Every entry in this file is a machine-learned estimate of what the listed functional would return, not a calculated or measured result. Some random noise has been added.

Note that the surrogate r2SCAN+rVV10 interfacial work of separation for an overlayer of Ir(111) on B-type pentoxide-type Ta2O5(110) with a sheet density of 1.2e15 C atoms per cm² at the buried interface (remark: this method failed a lab check: a work of adhesion's change between two substrates) is 0.78 J/m2.
Using surrogate r2SCAN+rVV10, we find that the relaxed work of separation (cost per unit area of detaching the film, with the impurity on the more favourable face) for a layer of Ta(110) on a substrate of Pd2Si(10-11) (Fe2P structure) with S impurities at 3.5e14 cm⁻² sandwiched between them (remark: this method has passed no lab check, and failed one on pairs that react) is 1.73 J/m².
The surrogate r2SCAN functional places the film-substrate work of separation (including relaxation, with the impurity remaining on the surface where it is more stable) for an overlayer of In(101) on Al-ended aluminium diboride-type AlB2(0001) with 7.2 S atoms per square nanometre at the buried interface (remark: not checked against measurements) at about 0.3 J/m².
Applied to the Al(001)/ζ-Fe2N-type Mo2C(110) interface after the addition of 4.2 atoms of O per square nanometre (remark: this method has passed no lab check, and failed one on pairs that react), surrogate r2SCAN+rVV10 gives the relaxed separation energy per unit area as 3.16 J/m².
